{"compound": "Hf2Ti11Zn11CrNi", "space_group": "Immm", "method": "ML-r2SCAN meta-GGA", "imaginary part of the dielectric constant at a wavelength of 633 nm": 24.3}
{"compound": "CaInBS4", "space_group": "C2/m", "method": "ML-r2SCAN+rVV10 and r2SCAN", "hole Fröhlich parameter αh": 2.80}
{"compound": "Zr9Nb2Zn2Co3Au6", "space_group": "P4/mmm", "method": "ML-r2SCAN meta-GGA", "reflectivity at 550 nm [%]": 53.6}
{"compound": "Na3NbTe2Se2", "space_group": "Cmm2", "method": "ML-r2SCAN+rVV10", "predicted dE_g/d ln V [eV]": 1.00}
{"compound": "BaSrBe2S4", "space_group": "Pnnm", "method": "ML-r2SCAN and r2SCAN+rVV10", "ionic dielectric constant": 6.7}
{"compound": "amorphous yttrium-tellurium (7 at.% Y and 93 at.% Te)", "method": "ML-r2SCAN+rVV10", "remark": "a learned potential made the glass", "mean nearest-neighbour bond distance [angstrom]": 2.847}
{"compound": "Mo2SbAs3S4", "space_group": "P3m1", "method": "ML-HSE06+D3", "theoretical density [g/cm3]": 5.66}
{"compound": "LaCu5In intermetallic", "space_group": "I-4m2", "method": "ML-r2SCAN meta-GGA", "R at the reflectance dip [%]": 50.2}
{"compound": "MgGe2O5", "space_group": "Pnma", "method": "ML-r2SCAN meta-GGA", "below-bandgap Fresnel reflectance": 0.075}
{"compound": "C2/m CuNbO3(021) on R-3m CuRhO2(01-12)", "method": "ML-r2SCAN+rVV10 with HSE06 band edges", "barrier height for electrons going from CuRhO2 to CuNbO3 [eV]": -0.27}
{"compound": "strontium tin selenide (Sr3SnSe4)", "space_group": "Cmmm", "method": "ML-r2SCAN+rVV10 shifted to the HSE06 gap", "refractive index nc at 589 nm": 2.75}
{"compound": "strontium zinc oxide (SrZn2O3)", "space_group": "Immm", "system": "hydrogen interstitial (H_i), in the growth that favours it most", "method": "ML-r2SCAN with HSE06 band edges", "remark": "further charges may be stable", "energy of formation for net charge +1 with the electron chemical potential at the VBM [eV]": -0.90}
{"compound": "Sc5MnTb4 intermetallic", "space_group": "P4/mmm", "method": "ML-r2SCAN meta-GGA", "smallest principal plasma frequency [eV]": 0.99}
{"compound": "Y15Mg4In intermetallic", "space_group": "P4/mmm", "method": "ML-r2SCAN meta-GGA", "reflectivity at 450 nm [%]": 47.7}
{"compound": "Fe3Co7Ni8Mo7P7", "space_group": "P4/mmm", "method": "ML-r2SCAN meta-GGA", "interband contribution to ε2 at 1.5 eV": 36.4}
{"compound": "Nb3SBr7", "space_group": "P3m1", "method": "ML-r2SCAN+rVV10", "density-of-states mass of conduction electrons [mₑ]": 4.8}